Output of a DFT surrogate (not first-principles results):

Within ML-DFT (r2SCAN), Ba1 Ni6 Y2 (P6/mmm, No. 191) is found to have an estimated band gap of 0.00 eV.